# Properties predicted by machine learning for materials that may not exist (not calculations)

ML-HSE06 + spin-orbit coupling run on In0.3125Ga0.6875P/GaP0.3125Sb0.6875 on InSb(001) (remark: this method failed a lab check) finished: hole barrier from the first layer into the second = -0.32 eV
ML-HSE06 + spin-orbit coupling run on AlPSb (37.5% Sb)/AlGaAs (68.75% Al) interface, (110) orientation, at the in-plane lattice constant of GaAs (remark: this method failed a lab check) finished: hole barrier from the first layer into the second = 0.32 eV
ML-HSE06 + spin-orbit coupling run on AlGaN (6.25% Al)/ZnO interface, (10−10) orientation, at the in-plane lattice constant of ZnO (remark: this method failed a lab check) finished: hole barrier from the first layer into the second = -0.05 eV
ML-HSE06 + spin-orbit coupling run on In₀.₂₅Ga₀.₇₅As₀.₁₂₅P₀.₈₇₅/GaAs interface, (110) orientation, at the in-plane lattice constant of In₀.₅₆₂₅Ga₀.₄₃₇₅As (remark: this method failed a lab check) finished: hole barrier from the first layer into the second = -0.27 eV
ML-HSE06 + spin-orbit coupling run on InGaAs (43.75% In)/AlAsSb (18.75% Sb) interface, (001) orientation, at the in-plane lattice constant of GaAs (remark: this method failed a lab check) finished: hole barrier from the first layer into the second = 0.33 eV
ML-HSE06 + spin-orbit coupling run on InGaAs (56.25% In)/ZnSeTe (37.5% Te) interface, (001) orientation, at the in-plane lattice constant of GaP (remark: this method failed a lab check) finished: hole barrier from the first layer into the second = 0.47 eV
ML-HSE06 + spin-orbit coupling run on In₀.₆₈₇₅Al₀.₂₅Ga₀.₀₆₂₅P/AlPSb (68.75% Sb) interface, (001) orientation, at the in-plane lattice constant of InP (remark: this method failed a lab check) finished: hole barrier from the first layer into the second = -0.60 eV
ML-HSE06 + spin-orbit coupling run on In₀.₁₈₇₅Al₀.₁₂₅Ga₀.₆₈₇₅As/InAlAs (25% In) interface, (110) orientation, at the in-plane lattice constant of AlP₀.₇₅Sb₀.₂₅ (remark: this method failed a lab check) finished: hole barrier from the first layer into the second = 0.32 eV
ML-HSE06 + spin-orbit coupling run on AlAsSb (62.5% Sb)/MgSeTe (75% Te) interface, (001) orientation, at the in-plane lattice constant of GaSb (remark: this method failed a lab check) finished: hole barrier from the first layer into the second = 1.09 eV
ML-HSE06 + spin-orbit coupling run on AlGaAs (68.75% Al)/In₀.₀₆₂₅Ga₀.₉₃₇₅P₀.₆₈₇₅Sb₀.₃₁₂₅ interface, (001) orientation, at the in-plane lattice constant of Si₀.₂₅Ge₀.₇₅ (remark: this method failed a lab check) finished: hole barrier from the first layer into the second = -0.61 eV
ML-HSE06 + spin-orbit coupling run on InGaSb (18.75% In)/AlGaSb (18.75% Al) interface, (001) orientation, at the in-plane lattice constant of CdSe₀.₈₇₅Te₀.₁₂₅ (remark: this method failed a lab check) finished: hole barrier from the first layer into the second = 0.13 eV
ML-HSE06 + spin-orbit coupling run on InAlP (68.75% In)/InAlAs (6.25% In) interface, (001) orientation, at the in-plane lattice constant of GaAs₀.₉₃₇₅P₀.₀₆₂₅ (remark: this method failed a lab check) finished: hole barrier from the first layer into the second = -0.10 eV
ML-HSE06 + spin-orbit coupling run on Al0.0625Ga0.9375As0.5Sb0.5/In0.25Ga0.75As on GaP(001) (remark: this method failed a lab check) finished: hole barrier from the first layer into the second = 0.55 eV
ML-HSE06 + spin-orbit coupling run on In₀.₂₅Al₀.₆₈₇₅Ga₀.₀₆₂₅P/Al₀.₆₂₅Ga₀.₃₇₅As₀.₇₅Sb₀.₂₅ interface, (110) orientation, at the in-plane lattice constant of Ge (remark: this method failed a lab check) finished: hole barrier from the first layer into the second = -0.97 eV
ML-HSE06 + spin-orbit coupling run on AlAs0.625P0.375/Al0.25Ga0.75As0.8125Sb0.1875 on GaAs(001) (remark: this method failed a lab check) finished: hole barrier from the first layer into the second = -0.90 eV
ML-HSE06 + spin-orbit coupling run on In₀.₄₃₇₅Ga₀.₅₆₂₅As₀.₉₃₇₅P₀.₀₆₂₅/CdMgS (50% Cd) interface, (001) orientation, at the in-plane lattice constant of GaAs (remark: this method failed a lab check) finished: hole barrier from the first layer into the second = 1.99 eV
ML-HSE06 + spin-orbit coupling run on In0.375Al0.625P0.9375Sb0.0625/Al0.375Ga0.625As0.0625P0.9375 on InSb(001) (remark: this method failed a lab check) finished: hole barrier from the first layer into the second = -0.14 eV
ML-HSE06 + spin-orbit coupling run on In₀.₅₆₂₅Al₀.₁₂₅Ga₀.₃₁₂₅As/Al₀.₆₈₇₅Ga₀.₃₁₂₅As₀.₄₃₇₅P₀.₅₆₂₅ interface, (001) orientation, at the in-plane lattice constant of Al₀.₉₃₇₅Ga₀.₀₆₂₅As (remark: this method failed a lab check) finished: hole barrier from the first layer into the second = 0.66 eV
ML-HSE06 + spin-orbit coupling run on InAs/Hg0.3125Zn0.125Cd0.375Mg0.1875Se on InAs(001) (remark: this method failed a lab check) finished: hole barrier from the first layer into the second = 0.62 eV
ML-HSE06 + spin-orbit coupling run on MgSTe (56.25% Te)/AlAsSb (50% Sb) interface, (110) orientation, at the in-plane lattice constant of InAs (remark: this method failed a lab check) finished: hole barrier from the first layer into the second = -1.27 eV
ML-HSE06 + spin-orbit coupling run on InGaAs (81.25% In)/In₀.₂₅Al₀.₇₅As₀.₈₇₅P₀.₁₂₅ interface, (001) orientation, at the in-plane lattice constant of In₀.₃₇₅Al₀.₆₂₅As (remark: this method failed a lab check) finished: hole barrier from the first layer into the second = 0.52 eV
ML-HSE06 + spin-orbit coupling run on Zn0.375Cd0.625Se/In0.9375Al0.0625P on AlAs0.75Sb0.25(001) (remark: this method failed a lab check) finished: hole barrier from the first layer into the second = -0.30 eV
ML-HSE06 + spin-orbit coupling run on In₀.₄₃₇₅Al₀.₄₃₇₅Ga₀.₁₂₅As/In₀.₁₈₇₅Al₀.₅Ga₀.₃₁₂₅As₀.₂₅Sb₀.₇₅ interface, (001) orientation, at the in-plane lattice constant of InP (remark: this method failed a lab check) finished: hole barrier from the first layer into the second = -0.75 eV
ML-HSE06 + spin-orbit coupling run on In₀.₆₂₅Ga₀.₃₇₅As₀.₁₂₅N₀.₈₇₅/Zn₀.₇₅Cd₀.₂₅S₀.₄₃₇₅Te₀.₅₆₂₅ interface, (110) orientation, at the in-plane lattice constant of Ge (remark: this method failed a lab check) finished: hole barrier from the first layer into the second = 0.10 eV